Rough figures, taken from calculations and perturbed at random

crystal; symmetry; case; method; result
α-quartz GeO2; P3121; nearest-neighbor pair of an extra, interstitial H atom and Al in place of one Ge atom; approximate HSE06; +1/0 ionization level above the VBM 0.53 eV
diamond cubic Si; Fd-3m; Te on the Si sublattice next to the Sn_Si substitutional defect; approximate HSE06; neutral complex dissociation energy 0.12 eV